Estimated by a model fitted to DFT

Within ML-r²SCAN+rVV10, a film of K2PdCl6 (111) on InSe (0001) (P63/mmc) is found to have a work of separation of 0.23 J/m². Within ML-r²SCAN+rVV10, a film of Hf (10-10) on SrGa4O7 (100) (remark: this method failed a lab check: work of separation) is found to have a work of separation of 3.59 J/m². the LiF (001) (rock salt structure)/Sb (0001) interface was studied in ML-r²SCAN+rVV10 (remark: this method failed a lab check: a work of adhesion's change between two substrates), where its work of separation equals 0.24 J/m². a film of TiGe2 (010) on ScB12 (111) was studied in ML-r²SCAN+rVV10, where its work of separation equals 3.63 J/m². the VN (001) (rock salt structure)/Cr (110) interface was studied in ML-r²SCAN+rVV10 (remark: this method has passed no lab check, and failed one on pairs that react), where its work of separation equals 3.18 J/m². a film of TiC (100) on Ti3AlC2 (0001) was studied in ML-r²SCAN+rVV10, where its work of separation equals 4.07 J/m². a film of Pt (111) on Mo5Ge3 (110) was studied in ML-r²SCAN+rVV10, where its work of separation equals 4.7 J/m². a film of Sc2C (01-11) on BaPd (010) was studied in ML-r²SCAN+rVV10, where its work of separation equals 1.06 J/m². Within ML-r²SCAN+rVV10, a film of NbRh3 (110) on CuGaS2 (110) (remark: this method failed a lab check: work of separation) is found to have a work of separation of 2.98 J/m². a film of YbIn (111) on SiC (111)B (F-43m) was studied in ML-r²SCAN+rVV10 (remark: this method failed a lab check: work of separation), where its work of separation equals 2.81 J/m². Within ML-r²SCAN+rVV10, the Ta-terminated TaN (10−12) (tungsten carbide structure)/Ca (111) interface (remark: this method has passed no lab check, and failed one on pairs that react) is found to have a work of separation of 2.11 J/m². Within ML-r²SCAN+rVV10, the Li3PO4 (110) (lithiophosphate structure)/Ru (0001) interface (remark: this method failed a lab check: a work of adhesion's change between two substrates) is found to have a work of separation of 0.8 J/m². Cmcm ZrSi2(001) on Fd-3m C(100) was studied in ML-r²SCAN+rVV10 (remark: this method failed a lab check: work of separation), where its work of separation equals 3.75 J/m². a film of AlInAs2 (112) [zincblende (110)] on LaCuOSe (102) was studied in ML-r²SCAN+rVV10, where its work of separation equals 0.86 J/m². Fm-3m NbC(100) on I-42d AgInTe2(110) was studied in ML-r²SCAN+rVV10 (remark: this method failed a lab check: work of separation), where its work of separation equals 0.78 J/m². Within ML-r²SCAN+rVV10, a film of PtSn (10-10) on Hf5Si3 (10-10) is found to have a work of separation of 3.17 J/m². Within ML-r²SCAN+rVV10, P63/mmc Os(10-10) on P21/c HfO2(11-1) (remark: this method failed a lab check: work of separation) is found to have a work of separation of 1.72 J/m². Pm-3m TaIr3(100) on Pmmn Ag3Sn(001) was studied in ML-r²SCAN+rVV10, where its work of separation equals 3.2 J/m². Within ML-r²SCAN+rVV10, a film of IrO2 (100) on Co2MnGa (111) is found to have a work of separation of 4.16 J/m². a film of Au (100) on CaMg2Sb2 (0001) was studied in ML-r²SCAN+rVV10 (remark: this method failed a lab check: work of separation), where its work of separation equals 1.54 J/m². a film of Nb4AlC3 (0001) on Pd5B2 (100) was studied in ML-r²SCAN+rVV10, where its work of separation equals 4.04 J/m². a film of Nb2Se (100) on W5Si3 (100) was studied in ML-r²SCAN+rVV10, where its work of separation equals 2.21 J/m². Within ML-r²SCAN+rVV10, a film of Ba2CaWO6 (101) on TiS2 (0001) is found to have a work of separation of 0.6 J/m². Within ML-r²SCAN+rVV10, a film of YB12 (111) on NiSb2 (010) is found to have a work of separation of 1.73 J/m².